Within ML-r2SCAN, Bi₂Mg₂O₅ (Pbam, orthorhombic) is found to have an effective mass of electrons of 0.6 mₑ. melt-quenched amorphous Ti–Ta–C–H (56 at.% Ti, 21 at.% Ta, 13 at.% C and 10 at.% H, 2.764 g/cc) was studied in ML-r2SCAN+rVV10 (remark: a learned potential made the glass), where its tensile modulus equals 175 GPa.